Surrogate-model predictions

VN(100)/Ta5B6(010) by ML-r²SCAN+rVV10 -> work per unit area to separate the interface into two free surfaces 2.49 J/m2
Fe(100)/KH(100) by ML-r²SCAN+rVV10 (remark: this method failed a lab check: work of separation) -> work per unit area to separate the interface into two free surfaces 0.66 J/m2